A fitted model's guesses for possibly hypothetical materials (not simulated directly).

[ML-r2SCAN+rVV10] amorphous 30.7B2O3-58.8MgO-10.5BaO (mol%) (remark: a learned potential made the glass): Young's modulus = 75 GPa
[ML-r2SCAN+rVV10] amorphous 31.5In2O3-60.1SnO2-8.4Ga2O3 (mol%) (remark: a learned potential made the glass): Young's modulus = 118 GPa
[ML-r2SCAN+rVV10] amorphous Si82N10Fe8 (2.475 g/cc) (remark: a learned potential made the glass): Young's modulus = 135 GPa
[ML-r2SCAN+rVV10] amorphous 83ZrO2-11.7Ta2O5-5.3Nb2O5 (mol%) (remark: a learned potential made the glass): Young's modulus = 125 GPa
[ML-r2SCAN meta-GGA] amorphous Fe81B7Y7Ga5 (remark: a learned potential made the glass; the modulus is about 15% above a fully relaxed glass's): Young's modulus = 120 GPa
[ML-r2SCAN+rVV10] amorphous B63H28N6C3 at 2.198 g/cm³ (remark: a learned potential made the glass): Young's modulus = 279 GPa
[ML-r2SCAN+rVV10] amorphous Ta40Sc32Hf23Si5 oxide (remark: a learned potential made the glass): Young's modulus = 116 GPa
[ML-r2SCAN meta-GGA] amorphous Ti62Ca38 (remark: a learned potential made the glass; the modulus is about 15% above a fully relaxed glass's): Young's modulus = 34.9 GPa